1. β-Al₀.₅In₀.₂₅Ga₁.₂₅O₃/β-Al₁.₅In₀.₂₅Ga₀.₂₅O₃ heterojunction (substrate: β-Al₁.₂₅Ga₀.₇₅O₃(001)): an ML model of a dielectric-dependent hybrid+SOC (remark: this method failed a lab check) valence-band edge of the first layer above that of the second layer 0.4 eV
2. N₂SeTh₂ (space group I4/mmm, #139): ML-DFT (r2SCAN) effective mass of holes 0.6 m_e
3. LaO₆RuSb (space group P312, #149): ML-hybrid DFT (HSE06) electronic dielectric constant 4.3
4. K2TcBr5Cl (space group I4mm): ML-DD-RSH-CAM with spin-orbit coupling estimated energy gap 3.7 eV